compound & functional & remark & average cation coordination number \\
\hline
a-(Al2O3)0.375(Y2O3)0.214(La2O3)0.196(HfO2)0.214 & ML-r2SCAN+rVV10 & a learned potential made the glass & 5.66 \\
a-(Al2O3)0.554(BaO)0.347(Y2O3)0.099 & ML-r2SCAN+rVV10 & a learned potential made the glass & 5.13 \\